Machine-learning estimates, not calculations

According to ML-predicted HSE06, interstitial vanadium diffusion in zircon-type ZrSiO4 (net charge +5) has a migration barrier of 1 eV.

According to estimated r2SCAN, I_i diffusion in rhombohedral LiTaO3 (triply positive) has a migration barrier of 2.15 eV.

At the ML-estimated r2SCAN level, Y_i diffusion in hexagonal BN (triply positive) shows a migration barrier of 0.98 eV.

At the surrogate HSE06 level, C migration by the interstitial mechanism in ZrO2 (P42/nmc) (tetragonal, charge -2) shows a migration barrier of 1.71 eV.

According to ML-predicted r2SCAN, Al migration by the vacancy mechanism in InP (F-43m) (zinc-blende, on In's site, paired with a vacancy of In, charge -3) has a migration barrier of 2.26 eV.

At the estimated HSE06 level, N_i diffusion in polar orthorhombic HfO2 (triply positive) shows a migration barrier of 1.14 eV.

At the ML-estimated HSE06 level, Hf_i diffusion in ZnSe (net charge +4) shows a migration barrier of 1.75 eV.

At the ML-estimated r2SCAN level, C_i diffusion in rhombohedral YOF (doubly positive) shows a migration barrier of 1.24 eV.

At the ML-estimated r2SCAN level, Cd migration by the vacancy mechanism in In2O3 (Ia-3) (bixbyite, on In's site, paired with a vacancy of In, charge -4) shows a migration barrier of 2.08 eV.

At the ML-estimated r2SCAN level, Na_i diffusion in MgO (singly positive) shows a migration barrier of 1.17 eV.

At the ML-predicted r2SCAN level, Zr_i diffusion in GaN (net charge +4) shows a migration barrier of 1.68 eV.

At the ML-HSE06 level, Br_i diffusion in diamond-cubic C (net charge 0) shows a migration barrier of 5.15 eV.

At the ML-predicted r2SCAN level, diffusion of Si-site vanadium via Si vacancies in Si (net charge 0) shows a migration barrier of 1.67 eV.

According to estimated HSE06, diffusion of O-site Te via O vacancies in garnet Y3Al5O12 (doubly positive) has a migration barrier of 2.79 eV.

At the estimated HSE06 level, diffusion of Te-site N via Te vacancies in CdTe (singly positive) shows a migration barrier of 1.56 eV.

According to surrogate HSE06, Cu_i diffusion in θ-Al2O3 (doubly positive) has a migration barrier of 0.32 eV.

According to surrogate r2SCAN, Ca_i diffusion in zinc-blende BAs (doubly positive) has a migration barrier of 1.98 eV.

At the estimated r2SCAN level, diffusion of Zn-site Hf via Zn vacancies in ZnTe (net charge 0) shows a migration barrier of 1.48 eV.